Machine-learning estimates, not calculations

crystal	space group	case	functional	result
4H-SiC	P63mc	one Be atom in an interstitial position with K at an interstitial site as its nearest neighbour	surrogate HSE06	complex binding energy for total charge +1 0.47 eV
β-Ga2O3	-	complex of C at an interstitial site and Na occupying one Ga site at nearest-neighbour separation	ML-predicted HSE06	binding energy for all-neutral constituents 5.57 eV
diamond cubic Si	-	substitutional Pd on the Si site and Se at a site normally held by Si side by side	surrogate HSE06	pair binding energy for a Fermi level at the valence band's top 0.65 eV
zinc-blende SiGe	-	As on Si's site next to Pd on Si's site, an ordered alloy	surrogate HSE06	fixed-charge binding energy for As_Si(+1) + Pd_Si(-1) → As_Si–Pd_Si(0) 0.33 eV
baddeleyite-type HfO2	-	complex of a vanadium interstitial and a Cd-for-Hf substitution	surrogate HSE06	complex binding energy (E_F at the CBM, isolated defects minus complex) -0.09 eV
zinc-blende BAs	-	lithium interstitial beside cadmium replacing a boron atom	estimated HSE06	binding energy at E_F = mid-gap 0.89 eV
bixbyite In2O3	-	single Mn atom replacing In directly beside the Ta-on-In substitution	ML-predicted HSE06	energy lowering upon pairing, Mn_In(+1) + Ta_In(+2) → Mn_In–Ta_In(+3) -0.47 eV
α-quartz SiO2	-	As atom occupying a Si site next to Ca on the Si site	estimated HSE06	charge-neutral pair binding energy 3.96 eV
baddeleyite (ZrO2)	-	As on Zr's site next to a vacancy of O	ML-HSE06	binding energy of the complex formed via As_Zr(-3) + v_O(0) → As_Zr–v_O(-3) 1.86 eV
zinc-blende GaAs	F-43m	Mg on Ga's site next to interstitial Ga	surrogate HSE06	binding energy of the neutral pair 1.94 eV
HfZrO4	Pc	Y_Zr substitutional defect in the first coordination shell of O occupying one Hf site, an ordered alloy	estimated HSE06	reaction energy gain for O_Hf(-2) + Y_Zr(-1) → O_Hf–Y_Zr(-3) 0.39 eV
corundum (Al2O3)	-	nearest-neighbor pair of a Zr_Al substitution and Ta substituting for Al	ML-HSE06	binding energy at E_F = the conduction band's bottom 1.62 eV
MgO	Fm-3m	vacancy on the O sublattice directly beside In occupying one Mg site	estimated HSE06	binding energy (positive if they attract) (In_Mg(0) + v_O(0) + e⁻ → In_Mg–v_O(-1)) 1.66 eV
Si2N2O	Cmc21	Lu_Si-Be_i pair	ML-predicted HSE06	binding energy of the neutral pair 3.59 eV
rhombohedral perovskite LaAlO3	-	complex of nitrogen on the oxygen site and a sodium atom at an interstitial site	ML-estimated HSE06	binding energy (positive if they attract) (N_O(-1) + Na_i(+1) → N_O–Na_i(0)) 0.35 eV
InGaZnO4	P2/m	one H atom in an interstitial position in the first coordination shell of Ca substituting for Zn, an ordered alloy	ML-predicted HSE06	defect-pair binding energy for Ca_Zn(0) + H_i(+1) → Ca_Zn–H_i(+1) 0.18 eV